Formula & Symmetry & System & Method & Remark & Result \\
\hline
interface of InAs$_{0.625}$P$_{0.375}$ with In$_{0.6875}$Al$_{0.3125}$As, (001) orientation, at the in-plane lattice constant of InP & - & - & ML-HSE06 with spin–orbit coupling & this method failed a lab check & hole barrier from the first layer into the second 0.05 eV \\
La0.5Bi0.5Al0.5Sc0.5O3/KNbO3 on LSAT(001) & - & - & an ML model of a dielectric-dependent hybrid with spin–orbit coupling & this method failed a lab check & hole barrier from the first layer into the second 0.96 eV \\
amorphous Ge18Sb18Te55S9 & - & - & ML-r2SCAN with HSE06's shift & a learned potential made the glass; this method failed a lab check & predicted Tauc gap 0.67 eV \\
CoK$_{2}$OF$_{5}$ & Cmcm & - & ML-r2SCAN+U and HSE06 & - & electronic permittivity 2.23 \\
β-In0.5Ga1.5O3/β-AlGaO3 on β-Ga2O3(001) & - & - & an ML model of a dielectric-dependent hybrid with spin–orbit coupling & this method failed a lab check & electron barrier from the first layer into the second 1.24 eV \\
PaNaAs$_{2}$ & R$\bar{3}$m & silicon-for-arsenic substitution (SiAs) & ML-r2SCAN+rVV10 with HSE06 band edges & further charges may be stable & transition level above valence band (0/-1) 0.55 eV \\
Ru (0001)/Ga$_{2}$O$_{3}$ (01$\bar{1}$2) (corundum structure) interface & - & - & ML-r2SCAN+rVV10 with HSE06 band edges & - & electron barrier 1.50 eV \\
non-crystalline Si$_{34}$As$_{9}$Te$_{57}$ & - & - & ML-r2SCAN+D3 & a learned potential made the glass & formation energy 0.03 eV/atom \\
Al$_{2}$CaSiO$_{6}$ & C2 & - & ML-DFT (r2SCAN) & - & static dielectric constant 8.9 \\
interface of In$_{0.75}$Al$_{0.25}$As with In$_{0.125}$Al$_{0.875}$As$_{0.6875}$Sb$_{0.3125}$, (001) orientation, at the in-plane lattice constant of AlSb & - & - & ML-HSE06 with spin–orbit coupling & this method failed a lab check & hole barrier from the first layer into the second -0.07 eV \\
non-crystalline Al$_{0.77}$Si$_{0.13}$P$_{0.1}$O$_{0.666}$N$_{0.666}$ & - & - & ML-r2SCAN+rVV10 & a learned potential made the glass & density 3.07 g/cm³ \\
Ga (010)/Al-ended LiAlO$_{2}$ (101) (γ-LiAlO2 type) interface & - & - & ML-r2SCAN+rVV10 with HSE06 band edges & - & electron barrier 2.86 eV \\